Estimated by a model fitted to DFT

Zr₂InN(0001) with an Os(101̄1) overlayer by estimated r2SCAN+rVV10 -> work of separation 5.7 J/m²
Fm-3m Au(110) on Fddd RuAl2(001) by estimated r2SCAN+rVV10 (remark: this method failed a lab check: work of separation) -> work of separation 2.8 J/m²
HoTl(100) with a Sr(0001) overlayer by estimated r2SCAN+rVV10 -> work of separation 1.7 J/m²
Fm-3m Pd(111) on P-6m2 WC(11-20) by estimated r2SCAN+rVV10 -> work of separation 4.5 J/m²
ScS(100) with a TaTe₂(201̄) overlayer by estimated r2SCAN+rVV10 -> work of separation 0.7 J/m²
Cmcm BaPd(010) on P-3m1 Ag2BaS2(10-11) by estimated r2SCAN+rVV10 (remark: this method failed a lab check: work of separation) -> work of separation 0.8 J/m²
perovskite CaSnO₃(010) with a Ba₃SnO(100) overlayer by estimated r2SCAN+rVV10 (remark: this method failed a lab check: work of separation) -> work of separation 2.6 J/m²
W₂B(211) with an Ir₂P(100) overlayer by estimated r2SCAN+rVV10 -> work of separation 5.9 J/m²
NiMnSb(111) with a NiAs(101̄1) overlayer by estimated r2SCAN+rVV10 -> work of separation 3.1 J/m²
Cmcm YGe(111) on I4/mcm Pt3Ge(101) by estimated r2SCAN+rVV10 -> work of separation 2.9 J/m²
SrP(101̄0) with a ScRh₃(100) overlayer by estimated r2SCAN+rVV10 (remark: this method failed a lab check: work of separation) -> work of separation 3.1 J/m²
Sc₂Se₃(001) with a Cu₂SnTe₃(010) overlayer by estimated r2SCAN+rVV10 (remark: this method failed a lab check: work of separation) -> work of separation 0.3 J/m²
InS(010) with a CdTe(110) overlayer by estimated r2SCAN+rVV10 -> work of separation 0.5 J/m²
Pm-3m ScPd3(110) on P63/mmc CuScO2(11-22) by estimated r2SCAN+rVV10 (remark: this method failed a lab check: work of separation) -> work of separation 2.4 J/m²
N-terminated ε-Fe2N-type Ta₂N(112̄1) with an Ir(111) overlayer by estimated r2SCAN+rVV10 (remark: this method has passed no lab check, and failed one on pairs that react) -> work of separation 3.4 J/m²
Ag(110) with a ZrH₂(101) overlayer by estimated r2SCAN+rVV10 -> work of separation 2 J/m²
NiSi₃P₄(101) with an YCu₅(101̄0) overlayer by estimated r2SCAN+rVV10 (remark: this method failed a lab check: work of separation) -> work of separation 2.9 J/m²
BaMg₂Bi₂(101̄1) with a CaZn₂P₂(101̄1) overlayer by estimated r2SCAN+rVV10 -> work of separation 0.7 J/m²
K₃P(101̄0) with a CaNb₂O₄(010) overlayer by estimated r2SCAN+rVV10 -> work of separation 0.8 J/m²
Fm-3m CaF2(111) on P21/m TiS3(001) by estimated r2SCAN+rVV10 -> work of separation 0.3 J/m²
La₂GeI₂(0001) with a hexagonal Si₃N₄(101̄0) overlayer by estimated r2SCAN+rVV10 -> work of separation 0.3 J/m²
Si₂N₂O(100) with a Li(111) overlayer by estimated r2SCAN+rVV10 (remark: this method failed a lab check: work of separation) -> work of separation 3.4 J/m²
CuGaSe₂(110) with a V₃B₂(201) overlayer by estimated r2SCAN+rVV10 (remark: this method failed a lab check: work of separation) -> work of separation 2.1 J/m²
Hf(0001) with a CuAu(101) overlayer by estimated r2SCAN+rVV10 -> work of separation 4 J/m²